Machine-learning estimates, not calculations

At the ML-estimated r2SCAN+rVV10 level, a MgTe(10-10) [P6$_{3}$mc]/KCl(100) [Fm-3m] junction shows a separation work of 0.3 J/m2.
At the ML-estimated r2SCAN+rVV10 level, a V$_{2}$GaC(10-10) [P6$_{3}$/mmc]/BaAg$_{2}$(011) [Imma] junction shows a separation work of 1.1 J/m2.